Please note that all values here are machine-learned estimates of the indicated method's results, not actual calculations or measurements. Some random noise has been added.

For the complex formed by a substitutional Sr atom and an interstitial Co atom in germanium, the ML-DFT-HSE06 Eb (> 0 is attractive) for neutral pair from neutral constituents is 1.9 eV.
Q: What is the ML-DFT-HSE06 interstitial detachment energy (cost of moving the added interstitial far from the cluster, all species neutral) for a single Si2V defect in diamond-cubic germanium after capturing interstitial Nb? A: about 3.7 eV.
[ML-DFT-r2SCAN] The dopant segregation energy (positive if the dopant prefers the semiconductor interior to every interface site) for an interstitial Cr atom at the interface of a-Ta0.7La0.3O2.2 on Si(001) (remark: an idealized interface; a learned potential made the glass) is about 0.4 eV.
In the ML-r2SCAN+rVV10 description of a layer of Ag(111) on a substrate of OsB2(210) (ruthenium diboride type) with 1/4 ML of B sandwiched between them (remark: this method has passed no lab check, and failed one on pairs that react), the work of separation (relaxed separated slabs minus the joined interface, per unit area, with the impurity on its preferred side) is about 1.99 J m-2.
We consider substitutional Zn at the interface that Si(110) forms with PtGe2 (CaCl2 type) (remark: an idealized interface), for which the ML-DFT-r2SCAN segregation energy (negative when the best interface site is more stable than a site inside the semiconductor) is about -1.4 eV.
Applied to the Ti_i-Al_i associate in cuprite cuprous oxide, ML-DFT-HSE06 gives the binding energy of the complex (> 0 is attractive) for neutral defects as 1.7 eV.
For a system consisting of Rh(001) bonded to LaScO3(100) (orthorhombic perovskite type) with 1.00 ML of Ti in between (remark: this method failed a lab check: a work of adhesion's change between two substrates), the ML-r2SCAN+rVV10 relaxed adhesion energy (work per area to split the interface, minimized over which surface keeps the impurity) is about 2.4 J m-2.
Using ML-DFT-HSE06, we find that the pairing energy for neutral pair from neutral constituents (isolated defects minus complex) for interstitial Mn next to interstitial vanadium in zinc-blende SiGe (F-43m, an ordered alloy) is about 1.5 eV.
The value we adopt for the ML-DFT-HSE06 trapping energy (energy released when the neutral cluster binds one more neutral interstitial) of a complex of one vacancy and four B on adjoining lattice sites in diamond cubic silicon (No. 227) after capturing the F interstitial is about 3.2 eV.
The relaxed adhesion energy (work per area to split the interface, minimized over which surface keeps the impurity) for an interface holding Cl at 8.9 atoms per nm² between NiAl(110) and HfO2(111) (baddeleyite structure) (remark: not checked against measurements), according to ML-DFT-r2SCAN, is about 0.0 J m-2.
Next is the complex formed when the Sc_i defect joins the dopant-decorated vacancy Se3V in diamond cubic silicon (#227), where ML-DFT-HSE06 puts the interstitial binding energy (relative to the existing neutral cluster and a distant neutral interstitial, positive if bound) at 2.22 eV.
With ML-DFT-HSE06, the binding energy Eb (neutral pair from neutral constituents, isolated defects minus complex) for a Cl–Be defect pair (Cl_i–Be_In) in CuAu-type InGaAs2 (long-range-ordered alloy) is 0.7 eV.
ML-DFT-HSE06 puts the complex binding energy for neutral defects (> 0 is attractive) for the Zr–Ta complex (Zr(Zn)–Ta(Zn)) in zinc-blende ZnTe at 1.0 eV.
The ML-DFT-HSE06 functional places the binding energy (positive if they attract) (between neutral defects) for the $\mathrm{Al_{i}}$–$\mathrm{Ba_{In}}$ pair in CuAu-I ordered In$_{0.5}$Ga$_{0.5}$As (P$\bar{4}$m2, long-range-ordered alloy) at about 1.13 eV.
